Estimates from a network trained on simulations for materials that may not exist:

GaP0.5625Sb0.4375/Al0.5Ga0.5As0.4375Sb0.5625 on GaAs(001)
functional: ML-HSE06+SOC
remark: this method failed a lab check
ΔEv (first layer relative to the second layer): -0.17 eV

In0.3125Al0.625Ga0.0625As0.0625P0.9375/In0.3125Ga0.6875As0.5P0.5 on GaAs(001)
functional: ML-HSE06+SOC
remark: this method failed a lab check
ΔEv (first layer relative to the second layer): -0.56 eV

Ga0.75In0.25N–InN heterointerface, strained to GaN (0001)
functional: ML-HSE06+SOC
remark: this method failed a lab check
ΔEv (first layer relative to the second layer): -0.53 eV

Al0.4375In0.5625P–GaSb0.375As0.625 heterointerface, strained to Ge (110)
functional: ML-HSE06+SOC
remark: this method failed a lab check
ΔEv (first layer relative to the second layer): -1.24 eV

In0.4375Ga0.5625As0.9375P0.0625–Al0.125Ga0.875As0.25P0.5Sb0.25 heterointerface, strained to Ge (110)
functional: ML-HSE06+SOC
remark: this method failed a lab check
ΔEv (first layer relative to the second layer): 0.12 eV

Ga0.875In0.125As–Hg0.5Mg0.5S0.25Se0.4375Te0.3125 heterointerface, strained to Zn0.625Cd0.375Se (001)
functional: ML-HSE06+SOC
remark: this method failed a lab check
ΔEv (first layer relative to the second layer): 0.42 eV

InP/In0.0625Al0.9375Sb on GaSb(001)
functional: ML-HSE06+SOC
remark: this method failed a lab check
ΔEv (first layer relative to the second layer): -0.51 eV

Ga0.5625In0.4375As–In0.375Al0.625As0.625P0.375 heterointerface, strained to InP (001)
functional: ML-HSE06+SOC
remark: this method failed a lab check
ΔEv (first layer relative to the second layer): 0.38 eV

In0.1875Al0.8125As0.625P0.375–GaSb0.25As0.75 heterointerface, strained to GaAs (001)
functional: ML-HSE06+SOC
remark: this method failed a lab check
ΔEv (first layer relative to the second layer): -0.99 eV

GaSb0.125As0.875–ZnTe0.25Se0.75 heterointerface, strained to InP (110)
functional: ML-HSE06+SOC
remark: this method failed a lab check
ΔEv (first layer relative to the second layer): 0.78 eV

AlAs0.125P0.75Sb0.125–Al0.5In0.5P heterointerface, strained to Al0.9375Ga0.0625As (001)
functional: ML-HSE06+SOC
remark: this method failed a lab check
ΔEv (first layer relative to the second layer): 0.28 eV

Ga0.875Al0.125As–AlAs0.75P0.1875Sb0.0625 heterointerface, strained to GaAs (001)
functional: ML-HSE06+SOC
remark: this method failed a lab check
ΔEv (first layer relative to the second layer): 0.41 eV

ZnS0.9375Te0.0625/In0.0625Al0.9375P on AlP(110)
functional: ML-HSE06+SOC
remark: this method failed a lab check
ΔEv (first layer relative to the second layer): -0.32 eV

In0.125Al0.375Ga0.5As–In0.875Al0.125As0.8125P0.1875 heterointerface, strained to InP (110)
functional: ML-HSE06+SOC
remark: this method failed a lab check
ΔEv (first layer relative to the second layer): -0.06 eV

Ga0.4375In0.5625P–Al0.5In0.5As heterointerface, strained to InP (110)
functional: ML-HSE06+SOC
remark: this method failed a lab check
ΔEv (first layer relative to the second layer): -0.05 eV

Ga0.6875In0.3125As–Al0.4375Ga0.5625As0.75P0.25 heterointerface, strained to InP (110)
functional: ML-HSE06+SOC
remark: this method failed a lab check
ΔEv (first layer relative to the second layer): 0.20 eV

InP0.875As0.125–ZnTe0.5625Se0.4375 heterointerface, strained to In0.4375Ga0.5625As (001)
functional: ML-HSE06+SOC
remark: this method failed a lab check
ΔEv (first layer relative to the second layer): -0.08 eV

GaSb0.75As0.25–GaSb heterointerface, strained to GaAs (001)
functional: ML-HSE06+SOC
remark: this method failed a lab check
ΔEv (first layer relative to the second layer): -0.22 eV

Hg0.375Zn0.625Se/AlAs0.1875Sb0.8125 on ZnTe(110)
functional: ML-HSE06+SOC
remark: this method failed a lab check
ΔEv (first layer relative to the second layer): -0.65 eV

In0.1875Al0.8125N/In0.3125Al0.6875N on AlN(0001)
functional: ML-HSE06+SOC
remark: this method failed a lab check
ΔEv (first layer relative to the second layer): -0.35 eV

ZnTe–Cd0.875Hg0.125Se heterointerface, strained to InP (001)
functional: ML-HSE06+SOC
remark: this method failed a lab check
ΔEv (first layer relative to the second layer): 0.78 eV

GaAs–Ga0.9375In0.0625As heterointerface, strained to GaAs (001)
functional: ML-HSE06+SOC
remark: this method failed a lab check
ΔEv (first layer relative to the second layer): -0.03 eV

In0.1875Al0.5625Ga0.25N–GaN heterointerface, strained to AlN (0001)
functional: ML-HSE06+SOC
remark: this method failed a lab check
ΔEv (first layer relative to the second layer): -0.15 eV

In0.25Ga0.75As0.6875Sb0.3125/In0.5625Ga0.4375As0.8125P0.1875 on InP(001)
functional: ML-HSE06+SOC
remark: this method failed a lab check
ΔEv (first layer relative to the second layer): 0.37 eV